Estimates, from a fitted model

# ML-estimated enthalpy of formation from the elements [eV/atom]; ML-estimated thermal conductivity [W/mK]; ML-estimated shear modulus G [GPa]
CaGe3NiZr3 -0.8 7.5 66
Be3F15LuNa6 -3.4 1.9 22
La2SSe2 -2.4 1.6 31
HfIn3 -0.23 50 50
Fe2O5Si -2.2 7.5 73
LiSe2Tl -0.66 1.4 12
CoO3Zr -2.7 4.5 75
MoO7Pb3 -1.5 0.9 22